Output of a DFT surrogate.

ML-DFT (r2SCAN) run on BaNiCO3F2 [P63/m] finished: vibrational Helmholtz energy A_vib at 600 K = -44 meV per atom